| Crystal | Space group | Theory | Result |
|---|---|---|---|
| SnPdMg2 | No. 194 | ML-DFT-r2SCAN | plasma frequency 4.80 eV |
| VIn2NiAs3 | P4/mmm | ML-DFT-r2SCAN | formation energy -0.21 eV/atom |